Crystal; Space group; Functional; Result
tetragonal SmTiGe; I4/mmm; ML-r²SCAN; bulk modulus B 85 GPa
tetragonal RhHfVO6; P42nm; ML-r²SCAN; hole effective mass 3.2 m0